# Estimates from a network trained on simulations for materials that may not exist

CaGeO3 [Pnma, No. 62], N on the O site, defect formation energy minimized over growth conditions
functional: ML-r²SCAN with HSE06 band edges
remark: further charges may be stable
formation energy for EF in the middle of the band gap: 3.16 eV

HgZn2S3 [Fdd2, No. 43], P on the S site, defect formation energy minimized over growth conditions
functional: ML-r²SCAN with HSE06 band edges
remark: further charges may be stable
formation energy for EF in the middle of the band gap: 1.27 eV

BaGeSi3O9 [P-6c2, No. 188], Cu on the Ge site, defect formation energy minimized over growth conditions
functional: ML-r²SCAN with HSE06 band edges
remark: further charges may be stable
formation energy for EF in the middle of the band gap: 1.26 eV

Ba2NBr [Fd-3m, No. 227], N antisite on the Br site, defect formation energy minimized over growth conditions
functional: ML-r²SCAN with HSE06 band edges
remark: further charges may be stable
formation energy for EF in the middle of the band gap: 1.68 eV

RbTlSe3 [Cmc21], interstitial C, in the growth that favours it most
functional: ML-r²SCAN with HSE06 band edges
remark: further charges may be stable
formation energy for EF in the middle of the band gap: 2.84 eV

Ag3AsSe4 [Pmn21], As on Se's site, in the growth that favours it most
functional: ML-r²SCAN+rVV10 with HSE06 band edges
remark: further charges may be stable
formation energy for EF in the middle of the band gap: 1.26 eV

Y2HgO4 [Fd-3m, No. 227], interstitial Y, defect formation energy minimized over growth conditions
functional: ML-r²SCAN with HSE06 band edges
remark: further charges may be stable
formation energy for EF in the middle of the band gap: 2.57 eV

PbO [Pbcm, No. 57], Tm on the Pb site, defect formation energy minimized over growth conditions
functional: ML-r²SCAN+rVV10 with HSE06 band edges
remark: further charges may be stable
formation energy for EF in the middle of the band gap: 1.11 eV

BiS2 [C2/m, No. 12], F on the S site
functional: an ML model of the study of a defect (r²SCAN+rVV10, against HSE06's band edges)
remark: further charges may be stable
defect formation energy at mid-gap under the most favorable growth conditions: 0.70 eV

orthorhombic Bi2SiO5 [Cmc21, No. 36], Ti on the Bi site
functional: an ML model of the study of a defect (r²SCAN, against HSE06's band edges)
remark: further charges may be stable
defect formation energy at mid-gap under the most favorable growth conditions: 1.62 eV

NaLi2YBi2 [P-3m1, No. 164], O on the Bi site, defect formation energy minimized over growth conditions
functional: ML-r²SCAN with HSE06 band edges
remark: further charges may be stable
formation energy for EF in the middle of the band gap: 2.47 eV

In2Sb2O5Cl2 [P1, No. 1], interstitial O, defect formation energy minimized over growth conditions
functional: ML-r²SCAN with HSE06 band edges
remark: further charges may be stable
formation energy for EF in the middle of the band gap: 1.60 eV

tuite (Ca3(PO4)2), S on the O site, defect formation energy minimized over growth conditions
functional: ML-r²SCAN with HSE06 band edges
remark: further charges may be stable
formation energy for EF in the middle of the band gap: 1.64 eV

ordered W0.5Mo0.5S2 [P-3m1, No. 164], Ir on the W site, defect formation energy minimized over growth conditions
functional: ML-r²SCAN+rVV10 with HSE06 band edges
remark: further charges may be stable
formation energy for EF in the middle of the band gap: 2.63 eV

ordered Ba0.5Sr0.5Te0.75S0.25 [C2, No. 5], S antisite on the Sr site, defect formation energy minimized over growth conditions
functional: ML-r²SCAN with HSE06 band edges
remark: further charges may be stable
formation energy for EF in the middle of the band gap: 2.26 eV

CaLa2As2Te [P3m1, No. 156], Te vacancy, defect formation energy minimized over growth conditions
functional: ML-r²SCAN with HSE06 band edges
remark: further charges may be stable
formation energy for EF in the middle of the band gap: -0.20 eV

ZnTaAsO6 [P312, No. 149], O vacancy, defect formation energy minimized over growth conditions
functional: ML-r²SCAN with HSE06 band edges
remark: further charges may be stable
formation energy for EF in the middle of the band gap: 0.93 eV

YAl3(BO3)4 [R32, No. 155], Ga on the B site, defect formation energy minimized over growth conditions
functional: ML-r²SCAN with HSE06 band edges
remark: further charges may be stable
formation energy for EF in the middle of the band gap: 1.60 eV

BaSc2S4 [P21/m, No. 11], interstitial Ba, defect formation energy minimized over growth conditions
functional: ML-r²SCAN with HSE06 band edges
remark: further charges may be stable
formation energy for EF in the middle of the band gap: 2.46 eV

CaIn2Se4 [Fddd, No. 70], interstitial In, defect formation energy minimized over growth conditions
functional: ML-r²SCAN with HSE06 band edges
remark: further charges may be stable
formation energy for EF in the middle of the band gap: 0.47 eV

ordered Sr0.25Ca0.75O [Cm, No. 8], interstitial O, defect formation energy minimized over growth conditions
functional: ML-r²SCAN with HSE06 band edges
remark: further charges may be stable
formation energy for EF in the middle of the band gap: 1.16 eV

RbNa2Pt6S9 [R-3m, No. 166], S vacancy, defect formation energy minimized over growth conditions
functional: ML-r²SCAN+rVV10 with HSE06 band edges
remark: further charges may be stable
formation energy for EF in the middle of the band gap: 1.66 eV

Ca2Ge3O8 [C2/m, No. 12], Cl on the O site, defect formation energy minimized over growth conditions
functional: ML-r²SCAN with HSE06 band edges
remark: further charges may be stable
formation energy for EF in the middle of the band gap: 1.32 eV

ordered In1.75Al0.25O3 [C2/c, No. 15], Zn on the In site, defect formation energy minimized over growth conditions
functional: ML-r²SCAN with HSE06 band edges
remark: further charges may be stable
formation energy for EF in the middle of the band gap: 1.65 eV

CaGeSiO5 [C2/c, No. 15], H interstitial, defect formation energy minimized over growth conditions
functional: ML-r²SCAN with HSE06 band edges
remark: further charges may be stable
formation energy for EF in the middle of the band gap: 0.82 eV

ZrSnO4 [Cmmm, No. 65], Li interstitial
functional: an ML model of the study of a defect (r²SCAN, against HSE06's band edges)
remark: further charges may be stable
defect formation energy at mid-gap under the most favorable growth conditions: -0.46 eV

Bi2TeSe6 [C2/m, No. 12], Se antisite on the Te site, defect formation energy minimized over growth conditions
functional: ML-r²SCAN+rVV10 with HSE06 band edges
remark: further charges may be stable
formation energy for EF in the middle of the band gap: 0.07 eV

ZnTaNbO6 [C2/m, No. 12], interstitial O, defect formation energy minimized over growth conditions
functional: ML-r²SCAN with HSE06 band edges
remark: further charges may be stable
formation energy for EF in the middle of the band gap: 2.45 eV

Bi2MoO6 [Pca21], Re on Mo's site
functional: an ML model of the study of a defect (r²SCAN, against HSE06's band edges)
remark: further charges may be stable
defect formation energy at mid-gap under the most favorable growth conditions: -0.30 eV

double perovskite Ca3TeO6, interstitial O, defect formation energy minimized over growth conditions
functional: ML-r²SCAN with HSE06 band edges
remark: further charges may be stable
formation energy for EF in the middle of the band gap: 2.64 eV

Mg4Cd3Se2S5 [I-4m2, No. 119], N on the Se site
functional: an ML model of the study of a defect (r²SCAN, against HSE06's band edges, with one trapped carrier's self-interaction removed)
remark: further charges may be stable
defect formation energy at mid-gap under the most favorable growth conditions: 2.53 eV

Sb2Te2Se [R-3m, No. 166], Sn on the Sb site, defect formation energy minimized over growth conditions
functional: ML-r²SCAN+rVV10 with HSE06 band edges
remark: further charges may be stable
formation energy for EF in the middle of the band gap: -0.04 eV